ML-r2SCAN+rVV10 gives orthorhombic zirconium triselenide (ZrSe3) (space group Cmcm, #63) (remark: without LO-TO splitting) a highest Γ-point phonon frequency of 298 cm^-1.

ML-DFT-r2SCAN gives Ba2Cr3As2O2 (space group I4/mmm) (remark: without LO-TO splitting) a highest Γ-point phonon frequency of 430 cm^-1.

ML-DFT-r2SCAN gives tetragonal RaSi2P2 (space group P4_2mc, #105) (remark: without LO-TO splitting) a highest Γ-point phonon frequency of 490 cm^-1.

ML-DFT-r2SCAN predicts that hexagonal Ac3Ba2Si3O12Br (space group P6_3/m, #176) (remark: without LO-TO splitting) has a highest Γ-point phonon frequency of 993 cm^-1.

ML-DFT-HSE06 gives monoclinic H22C10N7O3 (space group P2_1/m, #11) (remark: without LO-TO splitting) a highest Γ-point phonon frequency of 3563 cm^-1.

ML-r2SCAN+rVV10 predicts that K2MnRh2S6 (space group C2/m) (remark: without LO-TO splitting) has a highest Γ-point phonon frequency of 348 cm^-1.

ML-r2SCAN+U predicts that orthorhombic Ba4V6TePb5O23 (space group Pmma, #51) (remark: without LO-TO splitting) has a highest Γ-point phonon frequency of 940 cm^-1.

ML-r2SCAN+rVV10 predicts that KAuS (space group Cmcm) (remark: without LO-TO splitting) has a highest Γ-point phonon frequency of 324 cm^-1.

ML-DFT-r2SCAN gives rhombohedral SnTl3K3O8 (space group R-3m, #166) (remark: without LO-TO splitting) a highest Γ-point phonon frequency of 507 cm^-1.

ML-DFT-r2SCAN gives rhombohedral Al2Fe4HfSi (space group R-3m, #166) (remark: without LO-TO splitting) a highest Γ-point phonon frequency of 394 cm^-1.

ML-r2SCAN+rVV10 gives triclinic BiFeLa2Sr2Se3O5 (space group P-1, #2) (remark: without LO-TO splitting) a highest Γ-point phonon frequency of 590 cm^-1.

ML-r2SCAN+rVV10 predicts that orthorhombic PbAm28Cl42O8 (space group Pna2_1, #33) (remark: without LO-TO splitting) has a highest Γ-point phonon frequency of 411 cm^-1.